yttrium nickel silicide (YNi4Si) [P6/mmm, #191] | ML-r²SCAN | absorption cross section per unit volume of a small sphere in water from 700 to 1350 nm: 4.16 μm²/μm³
intermetallic Pt5TlSc [P4/mmm, #123] | ML-r²SCAN | absorption cross section per unit volume of a small sphere in water from 700 to 1350 nm: 4.01 μm²/μm³
intermetallic MoNiAu [P2_1/m, #11] | ML-r²SCAN | absorption cross section per unit volume of a small sphere in water from 700 to 1350 nm: 3.44 μm²/μm³
yttrium indium phosphide (YInP) [Cmcm, #63] | ML-r²SCAN | absorption cross section per unit volume of a small sphere in water from 700 to 1350 nm: 8.8 μm²/μm³
lanthanum iron silver carbide (La2Fe2Ag2C) [C2/m, #12] | ML-r²SCAN | absorption cross section per unit volume of a small sphere in water from 700 to 1350 nm: 5.99 μm²/μm³
CaU2Re4Sn6Rh4 [P-1, #2] | ML-r²SCAN | absorption cross section per unit volume of a small sphere in water from 700 to 1350 nm: 3.93 μm²/μm³
intermetallic Ca15Zn [P-6m2, #187] | ML-r²SCAN | absorption cross section per unit volume of a small sphere in water from 700 to 1350 nm: 5.25 μm²/μm³
intermetallic ZrGa2 [P4_2/mmc, #131] | ML-r²SCAN | absorption cross section per unit volume of a small sphere in water from 700 to 1350 nm: 5.11 μm²/μm³
Ca2Sn6SbP2Au [I4mm, #107] | ML-r²SCAN | absorption cross section per unit volume of a small sphere in water from 700 to 1350 nm: 4.08 μm²/μm³
zinc palladium antimonide (ZnPd4Sb2) [R-3m, #166] | ML-r²SCAN | absorption cross section per unit volume of a small sphere in water from 700 to 1350 nm: 4.59 μm²/μm³
yttrium chromium iron phosphide (YCrFeP2) [I-4m2, #119] | ML-r²SCAN | absorption cross section per unit volume of a small sphere in water from 700 to 1350 nm: 5.62 μm²/μm³
intermetallic Nb2NiPdRh4 [Pm, #6] | ML-r²SCAN | absorption cross section per unit volume of a small sphere in water from 700 to 1350 nm: 2.78 μm²/μm³
Eu2SnN [P-3m1] | ML-r²SCAN | absorption cross section per unit volume of a small sphere in water from 700 to 1350 nm: 8.15 μm²/μm³
intermetallic TaCu2Zn4 [Cmmm, #65] | ML-r²SCAN | absorption cross section per unit volume of a small sphere in water from 700 to 1350 nm: 4.75 μm²/μm³
ZrHfRuGa [Pmmm] | ML-r²SCAN | absorption cross section per unit volume of a small sphere in water from 700 to 1350 nm: 4.21 μm²/μm³
intermetallic BaSr3Al16Ru4 [P-4m2, #115] | ML-r²SCAN | absorption cross section per unit volume of a small sphere in water from 700 to 1350 nm: 6.09 μm²/μm³